Approximate values from a learned model for known or invented materials

ML-r²SCAN with HSE06 band edges run on AlN in F-43m, Mg on Al's site (remark: further charges may be stable) finished: acceptor ionization energy (0/1-) = 1.20 eV
ML-r²SCAN+rVV10 run on (001)-oriented AlAsIn2P2 surface in C2, No. 5, from the bulk band edges finished: E_vac − E_VBM = 5.02 eV
ML-r2SCAN meta-GGA run on amorphous Zr53Co19Ta18B10 (remark: a learned potential made the glass; the modulus is about 15% above a fully relaxed glass's) finished: Young's modulus E = 91 GPa
ML-r²SCAN+rVV10 with HSE06 band edges run on NaCl(100)/BaSnO3(100) heterostructure finished: VBO (NaCl relative to BaSnO3) = -0.43 eV
ML-r²SCAN+rVV10 run on amorphous Se50Sb24Si19Te7 (remark: a learned potential made the glass) finished: formation energy per atom = -0.24 eV atom⁻¹
ML-r²SCAN+rVV10 with HSE06 band edges run on F-43m GaSb(110) on R-3m KLaO2(10-14) finished: VBO (GaSb relative to KLaO2) = 1.94 eV
ML-r2SCAN meta-GGA run on C7H5N in Pc finished: mean linear CTE at room temperature = 22.3 ×10⁻⁶ K⁻¹
ML-HSE06 hybrid DFT run on La2Ag3ScS6 in C2/m finished: high-frequency dielectric constant = 6.51